Estimates, from a fitted model

For each compound: ML-estimated bandgap [eV]; ML-estimated atomic volume [Å^3]; ML-estimated bulk modulus B [GPa]
Gd0.9Tb0.1Cu3S3: 1.64, 17.61, 78
CdCs7B3Se3S6: 3.09, 33.2, 16
MnCo0.2Ga1.8O4: 3.42, 10.85, 190
Cs6SrY2Co4S11: 1.69, 28.8, 30
Y4InSbOsS11: 1.32, 21.9, 62
Nb0.03W0.97Se2: 1.55, 20.3, 50
Rb3Al0.98Ga0.02As2: 1.23, 35.1, 19
Bi4Pd(SO3)4: 2.05, 15.47, 49
K2Sb2TeP2Se6: 1.70, 30.3, 18
CuSi0.96Ge0.04H2O4: 3.88, 9.74, 67
NiO0.95S0.05: 3.41, 9.28, 190
Zn4B5.88Sb0.12O13: 5.67, 9.15, 190
Al2BaGeSe6: 2.54, 26.6, 35
BiTeI0.02Br0.98: 0.56, 34.3, 22
CuBaHSe: 2.35, 20.7, 46
InNaK2Cl6: 4.48, 27.1, 20